Approximate values from a learned model for materials that may not exist (not simulated directly).

monoclinic CdZn$_{3}$Be$_{4}$Se$_{8}$ [Pm] by ML-r²SCAN → low-frequency dielectric constant 8.9